{"formula": "a-Al2O3-K2O-SiO2-SrO (22.2 mol% K2O, 20.5 mol% SiO2 and 8.5 mol% SrO, balance Al2O3)", "xc": "ML-r2SCAN+rVV10", "remark": "a learned potential made the glass", "formation energy E_f [eV/atom]": -3.02}
{"formula": "Fe35Si12Y53 amorphous alloy", "xc": "ML-r²SCAN", "remark": "a learned potential made the glass", "formation energy E_f [eV/atom]": -0.03}
{"formula": "a-Si0.39C0.61 (ρ = 2.686 g/cm³)", "xc": "ML-r2SCAN+rVV10", "remark": "a learned potential made the glass", "formation energy E_f [eV/atom]": 0.40}
{"formula": "amorphous Ge77Cr17Mg6 oxynitride with 33% N", "xc": "ML-r2SCAN+rVV10", "remark": "a learned potential made the glass", "formation energy E_f [eV/atom]": -1.42}
{"formula": "a-H16N9Si68Zr7 (ρ = 2.535 g/cm³)", "xc": "ML-r2SCAN+rVV10", "remark": "a learned potential made the glass", "formation energy E_f [eV/atom]": -0.02}
{"formula": "a-Te0.62Hf0.38OxNy (N/(N+O) = 0.5)", "xc": "ML-r2SCAN+rVV10", "remark": "a learned potential made the glass", "formation energy E_f [eV/atom]": -1.41}
{"formula": "amorphous Sc2O3-doped SiO2 (22 mol% Sc2O3)", "xc": "ML-r2SCAN+rVV10", "remark": "a learned potential made the glass", "formation energy E_f [eV/atom]": -3.22}
{"formula": "a-SnO2-SiO2-TiO2-In2O3 (31.5 mol% SiO2, 22.8 mol% TiO2 and 8.7 mol% In2O3, balance SnO2)", "xc": "ML-r2SCAN+rVV10", "remark": "a learned potential made the glass", "formation energy E_f [eV/atom]": -2.41}
{"formula": "a-Si0.74H0.15N0.11 (ρ = 2.341 g/cm³)", "xc": "ML-r2SCAN+rVV10", "remark": "a learned potential made the glass", "formation energy E_f [eV/atom]": 0.04}
{"formula": "amorphous Si70La19Fe11 oxide", "xc": "ML-r2SCAN+rVV10", "remark": "a learned potential made the glass", "formation energy E_f [eV/atom]": -3.07}
{"formula": "amorphous La63Co20Si17 oxide", "xc": "ML-r2SCAN+rVV10", "remark": "a learned potential made the glass", "formation energy E_f [eV/atom]": -3.34}
{"formula": "amorphous Nb43Te40W17 oxide", "xc": "ML-r2SCAN+rVV10", "remark": "a learned potential made the glass", "formation energy E_f [eV/atom]": -2.10}
{"formula": "amorphous Si89Lu11 oxide", "xc": "ML-r2SCAN+rVV10", "remark": "a learned potential made the glass", "formation energy E_f [eV/atom]": -3.03}
{"formula": "a-SnO2-SiO2-In2O3 (39.3 mol% SiO2 and 15.6 mol% In2O3, balance SnO2)", "xc": "ML-r2SCAN+rVV10", "remark": "a learned potential made the glass", "formation energy E_f [eV/atom]": -2.15}
{"formula": "amorphous As57Ge11Sb32", "xc": "ML-r2SCAN+rVV10", "remark": "a learned potential made the glass", "formation energy E_f [eV/atom]": 0.10}
{"formula": "a-Ti0.84Al0.16O1.92", "xc": "ML-r2SCAN+rVV10", "remark": "a learned potential made the glass", "formation energy E_f [eV/atom]": -3.28}